Estimated by a model fitted to DFT

- baddeleyite-type HfO₂, pair made of the Co interstitial and the vanadium interstitial: surrogate HSE06 hybrid DFT (remark: shallow levels aren't counted) (-/0) thermodynamic transition level above the valence band edge 4.82 eV
- 4H-SiC [P6₃mc, no. 186], pair made of a Sr substitutional on Si and the Fe interstitial: ML-predicted HSE06 hybrid DFT (remark: shallow levels aren't counted) (-/0) thermodynamic transition level above the valence band edge 1.77 eV